Estimates, from a fitted model

For each compound: ML-estimated fundamental gap [eV]; ML-estimated melting point [K]; ML-estimated Debye temperature [kelvins]
AgZn₃InS₅: 2.53 1446 275
Hg₀.₄Cd₀.₆S: 1.62 1297 188
Zn0.2Co0.8As2O6: 2.93 1262 480
Li₃Ce₂Ti₃P₃O₁₈: 2.65 1547 529
Rb₆W₁₁O₃₆: 3.34 1326 308
HoGaSO6: 6.19 1483 470
CsCu3La2S4Se: 2.01 1436 256
MgSnAg₂Se₄: 1.53 1119 179
rhombohedral Tl₄MnAs₂Cl₁₂ (R-3m, No. 166): 2.86 608 153
Mg0.52Ca0.48O: 7.02 2569 737
KYSe₈Mo₃: 0.74 1406 211
Sr3Lu2Cu5O11: 1.28 1738 405
KGaSn₂S₆: 2.65 1026 220
Ba₀.₈Sr₀.₂Al₂B₂O₇: 6.10 1706 424
PH6AuGe2S2O2: 2.56 543 211
SrCdSi2O6: 5.34 1705 466
In0.95Cr0.05Se (R3m): 1.17 1068 177
HgSe₂SI: 1.93 634 132
Ag₁.₂₅Bi₇.₂₅Sn₀.₀₃₅Pb₃.₄₆₅Se₁₅: 0.45 996 165
K₂Ga₃CuS₆: 2.44 1133 276
NiO₀.₉₅S₀.₀₅: 3.41 2076 581
Cu3Sb6S9.7Se0.3I: 1.28 833 222
MgTb2SiP4: 1.53 1766 354
Ce₃W₀.₂Mo₀.₈O₇: 1.98 2104 376
Gd₃Sc₂BSeO₈: 3.43 1969 385
CsBr₀.₉₅F₀.₀₅: 7.07 885 145
LuGaO₃: 4.55 2217 462
Pb₃MgNb₁.₉V₀.₁S₉: 1.35 1206 227
Ba₂AgTeO₆: 1.54 1500 299
LiBiSe₂: 0.21 1120 204
CaMg₀.₉₉Ni₀.₀₁P₂O₇: 7.22 1475 595
hexagonal Al₀.₆₉In₀.₃₁N (P6₃mc, No. 186): 3.60 2226 649